Estimates for ideal, clean interfaces

ML-predicted r²SCAN+rVV10 run on Ru4Si3(001)/AgScSe2(10-10) (remark: this method failed a lab check: work of separation) finished: ideal work of separation = 1.52 J m-2
ML-predicted r²SCAN+rVV10 run on LaSb(100)/HoTl(100) finished: ideal work of separation = 1.58 J m-2
ML-predicted r²SCAN+rVV10 run on Cmcm Pd3S(001) on Pnma GeSe(001) (remark: this method failed a lab check: work of separation) finished: ideal work of separation = 1.41 J m-2
ML-predicted r²SCAN+rVV10 run on NbGa3(101)/CoSn2(101) finished: ideal work of separation = 2.07 J m-2
ML-predicted r²SCAN+rVV10 run on Ni3Sn4(100)/NdBO3(100) (remark: this method failed a lab check: work of separation) finished: ideal work of separation = 1.3 J m-2
ML-predicted r²SCAN+rVV10 run on R-3m Th3N4(0001) on F-43m GaAs(111)B finished: ideal work of separation = 1.34 J m-2
ML-predicted r²SCAN+rVV10 run on AgGaTe2(110)/RbIO3(11-20) finished: ideal work of separation = 0.52 J m-2
ML-predicted r²SCAN+rVV10 run on NbAu2(11-20)/XeF4(10-2) (remark: this method failed a lab check: work of separation) finished: ideal work of separation = 3.94 J m-2
ML-predicted r²SCAN+rVV10 run on PbS(111)/MgPdF6(0001) finished: ideal work of separation = 1.26 J m-2
ML-predicted r²SCAN+rVV10 run on YSi(010)/TiO2(101) [I4_1/amd] (remark: this method failed a lab check: work of separation) finished: ideal work of separation = 1.71 J m-2
ML-predicted r²SCAN+rVV10 run on Pd(110)/ScAl3(100) finished: ideal work of separation = 4.52 J m-2
ML-predicted r²SCAN+rVV10 run on Im-3m Li(111) on I4/mmm Sr4As2O(101) (remark: this method failed a lab check: work of separation) finished: ideal work of separation = 0.86 J m-2